Estimates, from a fitted model

Columns: ML-estimated thermal conductivity [W/(m K)]; ML-estimated formation energy [eV/atom]; ML-estimated highest phonon frequency [THz]; ML-estimated bulk modulus [GPa]
Ag3NbS3.97Se0.03 (P-43m, cubic) 1.11, -0.53, 12.3, 25.8
Bi2 Se4 V1 0.84, -0.47, 6.95, 43.1
Bi1 K1 Zn1 (P4/nmm, tetragonal) 1.75, -0.36, 5.05, 25.8
KTa5Se8 1.71, -0.96, 8.27, 58
Pd1 Sb1 Tm1 (F-43m, cubic) 3.13, -1.19, 5.22, 99
K2As3H5O11 1.56, -1.48, 64.5, 27.2
S2Co12As7 2.36, -0.33, 11.7, 150
Ba3 In2 P4 1.47, -0.96, 9.15, 42.6
F5 K1 Sn1 2.21, -2.85, 19.1, 24.5
Na1 O1 Rb1 1.65, -1.31, 9.75, 35.5
LiTi1.71Mn0.29O4 3.04, -3.05, 23.4, 140
La6 Te2 Ti1 2.33, -0.77, 4.98, 46.7
Bi2 Br3 Cs3 F11 Nb1 0.483, -2.53, 17.9, 15.4
In2PtS4 2.83, -0.65, 10.9, 47.6
La4 Se7 1.33, -2.13, 6.05, 71
Fe27 Ni57 V16 31.4, -0.14, 8.86, 183
Na2 O6 Te1 Zr1 3.73, -2.32, 24.9, 138
Al12 Ba3 Pd1 S2 Se21 0.70, -1.29, 14.3, 33.4
I6 Rb2 Ru1 0.54, -0.84, 5.79, 13.6
Al0.17Pb0.83C 9.4, 0.59, 32.7, 66
GaN0.96O0.04 (P63mc) 69, -0.77, 21.8, 200
B2 Ga2 Li2 O7 4.08, -2.50, 39.3, 66
Re3 S4 Sb1 5.1, -0.48, 12.9, 69
Nd8Sb2S15 0.84, -1.94, 10.0, 66